SnO$_2$–Ga$_2$O$_3$–ZrO$_2$ glass (81.9 mol% SnO$_2$, 6.4 mol% Ga$_2$O$_3$, 11.7 mol% ZrO$_2$) | ML-r2SCAN with HSE06's shift (remark: a learned potential made the glass; this method failed a lab check) | estimated optical gap E$_{opt}$ from Tauc extrapolation: 2.65 eV